1. P63/mcm Hf5Al3N(10-10) on P41212 SiO2(001), fit 4: ML-r2SCAN+rVV10 with HSE06 band edges (remark: this method failed a lab check) E_c − E_F at the interface 2.73 eV
2. monoclinic GaO11Ta3 (#15), (3 1 -1) face, from the bulk band edges: ML-HSE06 hybrid DFT ionization potential 8.36 eV
3. monoclinic NiPdSrZn (#5): ML-r2SCAN meta-GGA (remark: without LO-TO splitting) highest optical phonon frequency at Γ 234 cm^-1
4. In3AuAl3Si2 (P-62m): ML-r2SCAN meta-GGA rigidity modulus 15.8 GPa
5. monoclinic O2Sr (#15), O-site N: ML-r2SCAN with HSE06 band edges (remark: further charges may be stable) (0/−) charge transition level above the VBM 3.09 eV
6. orthorhombic RuSb2 (#58), Sb-site Si, in the growth environment that most promotes this defect: ML-r2SCAN with HSE06 band edges (remark: further charges may be stable) defect formation energy at mid-gap 0.89 eV
7. cubic N4Zr3 (#220), Zr-site Mn: ML-r2SCAN with HSE06 band edges (remark: further charges may be stable) (+/0) charge transition level above the VBM 0.27 eV
8. fcc Pt, dilute solid solution of antimony: ML-r2SCAN meta-GGA heat of solution with respect to the pure elemental solute -0.57 eV
9. B in Au at 650 K: ML-r2SCAN meta-GGA ΔG_seg (bulk → GB) -0.23 eV
10. amorphous Sb11Te76Se13: ML-r2SCAN+rVV10 (remark: a learned potential made the glass) Young's modulus of elasticity 19.4 GPa
11. Sn0.72Si0.2W0.08O2.08 glass: ML-r2SCAN with HSE06's shift (remark: a learned potential made the glass; this method failed a lab check) predicted band gap energy by the Tauc method 3.12 eV
12. OsTe2 (Pnnm), interstitial H: ML-r2SCAN with HSE06 band edges (remark: further charges may be stable) (+/0) charge transition level above the VBM 1.01 eV
13. As2S3 (P-1), Ge on As's site, in the growth that favours it most: ML-r2SCAN+rVV10 with HSE06 band edges (remark: further charges may be stable) defect formation energy at mid-gap 0.77 eV
14. Be4B/InAlAs2(110) interface: ML-r2SCAN with HSE06 band edges (remark: this method failed a lab check) E_c − E_F at the interface 0.24 eV
15. triclinic Ba2CaO12Zn3 (#2): ML-r2SCAN and HSE06 static relative permittivity 10.8
16. Ba2In5P5 (Pnma), (001) surface, from the bulk band edges: ML-HSE06 hybrid DFT ionization potential 3.92 eV
17. orthorhombic CuLaPtY (#38): ML-r2SCAN meta-GGA bulk elastic modulus 77 GPa
18. MnSi2O6 (P-1), at 300 K: ML-r2SCAN meta-GGA lattice thermal conductivity κ_pure of isotopically pure material 19.0 W m-1 K-1
19. I4mm BaSrTi2O6(110) [perovskite (100)] with a R-3m Ba3Nb2O8(01-12) overlayer: ML-r2SCAN+rVV10 with HSE06 band edges valence band offset of the film with respect to the substrate -0.59 eV
20. KGeTaO5 (Pnna): ML-r2SCAN+rVV10, without spin-orbit coupling, over all directions electron effective mass 1.11 m₀
21. In/SiGe(100) interface: ML-r2SCAN with HSE06 band edges (remark: this method failed a lab check) E_c − E_F at the interface 0.83 eV
22. orthorhombic HgO4Tb2 (#62), Tb self-interstitial, in the growth environment that most promotes this defect: ML-r2SCAN with HSE06 band edges (remark: further charges may be stable) defect formation energy at mid-gap 3.95 eV
23. Y2In on Si(110): ML-r2SCAN with HSE06 band edges (remark: this method failed a lab check) E_c − E_F at the interface 0.35 eV
24. Sc2PtO5 (C2/c): ML-r2SCAN meta-GGA (remark: without LO-TO splitting) highest optical phonon frequency at Γ 719 cm^-1